Estimated by a model fitted to DFT

Calculations on Pna21 ZnGeN2(010) on Fm-3m KF(100) with surrogate r2SCAN+rVV10 yield a work of separation of 0.9 J/m².
Calculations on dititanium nitride (110) [P4_2/mnm] with a rhodium(110) [Fm-3m] overlayer with surrogate r2SCAN+rVV10 yield a work of separation of 6.4 J/m².
Calculations on MgAl2C2(10-11) [P-3m1] with a zinc silicon nitride (100) [Pna2_1] overlayer with surrogate r2SCAN+rVV10 yield a work of separation of 1.5 J/m².
Calculations on Nb5Ge3(211) [I4/mcm] with a copper(100) [Fm-3m] overlayer with surrogate r2SCAN+rVV10 yield a work of separation of 3.3 J/m².
With surrogate r2SCAN+rVV10, we obtain for Fm-3m Pb(110) on I41/amd Sn(100) a work of separation of 0.8 J/m².
Calculations on I4/mmm TiAl3(001) on Fm-3m LaP(100) with surrogate r2SCAN+rVV10 (remark: this method failed a lab check: work of separation) yield a work of separation of 1.7 J/m².
Calculations on potassium fluoride (100) [Fm-3m] with a germanium(100) [Fd-3m] overlayer with surrogate r2SCAN+rVV10 yield a work of separation of 0.2 J/m².
Calculations on dirhodium phosphide (110) [Fm-3m] with a copper(111) [Fm-3m] overlayer with surrogate r2SCAN+rVV10 yield a work of separation of 2.9 J/m².
With surrogate r2SCAN+rVV10, we obtain for CaAg(001) [Cmcm] with a ScPt(111) [Pm-3m] overlayer a work of separation of 2.1 J/m².
With surrogate r2SCAN+rVV10, we obtain for YCuO2(11-20) [P6_3/mmc] with a dysprosium dihydride (111) [Fm-3m] overlayer (remark: this method failed a lab check: work of separation) a work of separation of 1.4 J/m².
With surrogate r2SCAN+rVV10, we obtain for trimolybdenum silicide (100) [Pm-3n] with a Nb3Al2C(100) [P4_132] overlayer a work of separation of 4.8 J/m².
Calculations on scandium monosilicide (111) [Cmcm] with a tin(101) [I4_1/amd] overlayer with surrogate r2SCAN+rVV10 yield a work of separation of 1.5 J/m².
With surrogate r2SCAN+rVV10, we obtain for niobium pentoxide (100) [C2/c] with a germanium dioxide (10-10) [P3_121] overlayer a work of separation of 2.8 J/m².
Calculations on Im-3m Li(110) on Pm-3m Sr3SnO(100) with surrogate r2SCAN+rVV10 yield a work of separation of 1.2 J/m².
Calculations on TmNiSb(110) [F-43m] with a cesium(100) [Im-3m] overlayer with surrogate r2SCAN+rVV10 (remark: this method failed a lab check: work of separation) yield a work of separation of 0.8 J/m².
With surrogate r2SCAN+rVV10, we obtain for Cu3Sn(021) [Pmmn] with a CoSn(10-10) [P6/mmm] overlayer a work of separation of 2.8 J/m².
With surrogate r2SCAN+rVV10, we obtain for CoGa(110) [Pm-3m] with a PaIr3(110) [Pm-3m] overlayer a work of separation of 4.7 J/m².
Calculations on scandium(III) sulfide (001) [Fddd] with a zirconium monosilicide (001) [Cmcm] overlayer with surrogate r2SCAN+rVV10 (remark: this method failed a lab check: work of separation) yield a work of separation of 1.7 J/m².
Calculations on zinc aluminum selenide (100) [I-4] with a Pd7Se2(10-1) [P2_1/c] overlayer with surrogate r2SCAN+rVV10 (remark: this method failed a lab check: work of separation) yield a work of separation of 1.2 J/m².
With surrogate r2SCAN+rVV10, we obtain for thallium hexachloroplatinate (100) [Fm-3m] with a V3B4(110) [Immm] overlayer (remark: this method failed a lab check: work of separation) a work of separation of 0.7 J/m².
Calculations on indium arsenide (110) [F-43m] with an aluminum niobate (110) [C2/m] overlayer with surrogate r2SCAN+rVV10 yield a work of separation of 0.6 J/m².
Calculations on palladium(110) [Fm-3m] with a ZrRu(100) [Pm-3m] overlayer with surrogate r2SCAN+rVV10 yield a work of separation of 5 J/m².
With surrogate r2SCAN+rVV10, we obtain for disilicon dinitride oxide (010) [Cmc2_1] with an iridium(111) [Fm-3m] overlayer (remark: this method failed a lab check: work of separation) a work of separation of 2.4 J/m².
With surrogate r2SCAN+rVV10, we obtain for niobium phosphide (001) [I4_1md] with a CuAu(110) [P4/mmm] overlayer a work of separation of 3.6 J/m².